TiZrC2 (R3m, No. 160) | ML-DFT-r2SCAN | vibrational free energy (600 K): -17 meV/atom